Surrogate-model predictions for possibly hypothetical materials (not calculations):

According to ML-DFT-r2SCAN, NiSe [C2/m] has a formation energy of -0.3 eV per atom.

According to ML-r2SCAN+rVV10, TlAg2InI6 [P-42_1m] has a formation energy of -0.5 eV per atom.

At the ML-r2SCAN+U level, CuCoP2O7 [C2/c] shows a formation energy of -2.0 eV per atom.

According to ML-DFT-r2SCAN, La4GeSb3 [Pm-3m] has a formation energy of -1.3 eV per atom.

At the ML-DFT-r2SCAN level, Y7MgSc7AlNi8Au8 [P3m1] shows a formation energy of -0.6 eV per atom.

At the ML-optB88-vdW level, Cs2HfI6 [Fm-3m] shows a formation energy of -1.3 eV per atom.

According to ML-DFT-r2SCAN, BaPt2Ga2 [P-6m2] has a formation energy of -0.9 eV per atom.

At the ML-DFT-r2SCAN level, Ba2LaIn2Sb4 [Pmmm] shows a formation energy of -0.9 eV per atom.